* KDyHP3O10 [P-1], T = 300 K: ML-r²SCAN percentage of lattice thermal conductivity from wave-like tunnelling 24
* Cs6Nd3FeN2O12 [R-3], T = 300 K: ML-r²SCAN percentage of lattice thermal conductivity from wave-like tunnelling 22
* AcYO3 [C2/c], T = 300 K: ML-r2SCAN+U percentage of lattice thermal conductivity from wave-like tunnelling 17
* RbGd2AuSe4 [Cmcm], T = 300 K: ML-r2SCAN+rVV10 percentage of lattice thermal conductivity from wave-like tunnelling 10
* Pb2CdTe2Cl2 [C2/m], T = 300 K: ML-r2SCAN+rVV10 percentage of lattice thermal conductivity from wave-like tunnelling 17
* Ba2Be12Bi2Te3Se14 [P-3m1], T = 300 K: ML-r2SCAN+rVV10 percentage of lattice thermal conductivity from wave-like tunnelling 6
* LiCoFeO4 [Imma], at 300 K: ML-r2SCAN+U percentage of lattice thermal conductivity from wave-like tunnelling 1
* AgCaCrF6 [P-31c], T = 300 K: ML-r2SCAN+U percentage of lattice thermal conductivity from wave-like tunnelling 27
* Li6Be8Sb6Se5S15 [R3], T = 300 K: ML-r²SCAN percentage of lattice thermal conductivity from wave-like tunnelling 7
* Mg2Mn4SiGeP8 [Cc], at 300 K: ML-r2SCAN+rVV10 percentage of lattice thermal conductivity from wave-like tunnelling 3
* K3LiIrO4 [C2/c], T = 300 K: ML-r²SCAN percentage of lattice thermal conductivity from wave-like tunnelling 20
* Mg3Zr2Co4NiGe6O24 [P21/c], T = 300 K: ML-r2SCAN+U percentage of lattice thermal conductivity from wave-like tunnelling 15
* BeGa2GeP4 [I-42m], at 300 K: ML-r²SCAN percentage of lattice thermal conductivity from wave-like tunnelling 0
* La2HfO4 [R3m], T = 300 K: ML-r²SCAN percentage of lattice thermal conductivity from wave-like tunnelling 4
* NaP4N7 [Pnma], T = 300 K: ML-r²SCAN percentage of lattice thermal conductivity from wave-like tunnelling 4
* Sr4SbAsO [I4mm], T = 300 K: ML-r²SCAN percentage of lattice thermal conductivity from wave-like tunnelling 8
* ZnTb2SeS3 [P1], at 300 K: ML-r²SCAN percentage of lattice thermal conductivity from wave-like tunnelling 5
* RbIn10AgSe16 [P-3], T = 300 K: ML-r²SCAN percentage of lattice thermal conductivity from wave-like tunnelling 45
* Ge2Br3Cl [P-3m1], T = 300 K: ML-r²SCAN percentage of lattice thermal conductivity from wave-like tunnelling 22
* Cu2ZnGeO4 [I-42m], T = 300 K: ML-r2SCAN+rVV10 percentage of lattice thermal conductivity from wave-like tunnelling 6
* LiPt2Se3 [P-3m1], T = 300 K: ML-r²SCAN percentage of lattice thermal conductivity from wave-like tunnelling 4
* CdSe2 [Pa-3], T = 300 K: ML-r2SCAN+rVV10 percentage of lattice thermal conductivity from wave-like tunnelling 11
* monoclinic La2NiMnO6, T = 300 K: ML-r2SCAN+U percentage of lattice thermal conductivity from wave-like tunnelling 10
* Na2BeF4 [R-3], T = 300 K: ML-r²SCAN percentage of lattice thermal conductivity from wave-like tunnelling 32
* Na2O(PO4) [P-1], T = 300 K: ML-r²SCAN percentage of lattice thermal conductivity from wave-like tunnelling 25
* CuZn2(PO4)2 [I4cm], T = 300 K: ML-r²SCAN percentage of lattice thermal conductivity from wave-like tunnelling 16
* AgCd2ScS4 [I-42m], T = 300 K: ML-r²SCAN percentage of lattice thermal conductivity from wave-like tunnelling 7
* KTmO2 [R-3m], T = 300 K: ML-r²SCAN percentage of lattice thermal conductivity from wave-like tunnelling 1
* BaZn(CN2)2 [Pbca], at 300 K: ML-r²SCAN percentage of lattice thermal conductivity from wave-like tunnelling 24
* TlWCl6 [Cm], T = 300 K: ML-r²SCAN percentage of lattice thermal conductivity from wave-like tunnelling 24
* Ti2Pd2InAs [I-42d], T = 300 K: ML-r²SCAN percentage of lattice thermal conductivity from wave-like tunnelling 2
* Cs2KSe3 [P21/m], T = 300 K: ML-r2SCAN+rVV10 percentage of lattice thermal conductivity from wave-like tunnelling 24